# Machine-learning estimates (not simulated directly)

When SnMgK2S4 in I-4, tetragonal is calculated with ML-HSE, the predicted bandgap is 3.6 eV.

We ran ML-G0W0 with spin-orbit coupling on SrK3H5 in Immm, orthorhombic and found that its predicted bandgap is 5.5 eV.

When Ce6Si4S17 in P-1 is calculated with ML-HSE, the predicted bandgap is 3.2 eV.

We ran ML-GW (G₀W₀@HSE06) on MgBaH3Br in Pnma, orthorhombic and found that its predicted bandgap is 5.5 eV.

We ran ML-HSE on Ga2Nd2SrO7 in Cm, monoclinic (remark: 4f levels left out) and found that its predicted bandgap is 5.2 eV.

When C16H23N3O5 in P1, triclinic is calculated with ML-HSE, the predicted bandgap is 4.3 eV.

When Na2B2Se5 in C2/c, monoclinic is calculated with ML-HSE, the predicted bandgap is 2.7 eV.

We ran ML-HSEsol on GaZn2AgO4 in I-42m, tetragonal and found that its predicted bandgap is 1.6 eV.

When AlGa(VO4)2 in P-3 is calculated with ML-HSE, the predicted bandgap is 4.8 eV.

We ran ML-DD-RSH-CAM with spin-orbit coupling on ordered MgSe0.2S0.8 in R3m, rhombohedral and found that its predicted bandgap is 4.5 eV.

When TiSn2Se4 in P42/mbc is calculated with an ML model of an optimally tuned hybrid with spin-orbit coupling, the predicted bandgap is 0.8 eV.

We ran ML-HSE on K2Rb2CrMoO8 in P2/m and found that its predicted bandgap is 4.2 eV.

When CdC2O2N2H6I2 in P-1, triclinic is calculated with ML-DD-r²SCANH with spin-orbit coupling, the predicted bandgap is 5.4 eV.

We ran ML-HSE on Al5GaMg4S12 in P3m1, trigonal and found that its predicted bandgap is 2.0 eV.

We ran ML-HSE on Ca2CsBr5 in Immm, orthorhombic and found that its predicted bandgap is 5.3 eV.

When Ru2ScTmCs2H12 in I-42d, tetragonal is calculated with ML-HSE (remark: 4f levels left out), the predicted bandgap is 3.6 eV.